Estimated by a model fitted to DFT

ferroelectric orthorhombic HfO2, Lu_{Hf}–S_{O} | surrogate HSE06 hybrid DFT (remark: shallow levels aren't counted) | transition level above valence band (+7/+5): 0.61 eV